Crystal	Space group	Method	Smallest principal plasma frequency [eV]
Gd3Ir19B10	No. 12	ML-DFT-r2SCAN	2.12
Y2P2Mg	No. 65	ML-DFT-r2SCAN	2.06
MnAu8In2	No. 71	ML-DFT-r2SCAN	5.35
SrGe2Pd2	I4/mmm	ML-DFT-r2SCAN	5.00
CaNb2Pt3	No. 10	ML-DFT-r2SCAN	2.83
MgZr4C3	R-3m	ML-DFT-r2SCAN	1.84
Tb2MgPd2	No. 127	ML-DFT-r2SCAN	3.48
Nb5Ru6As	Immm	ML-DFT-r2SCAN	2.11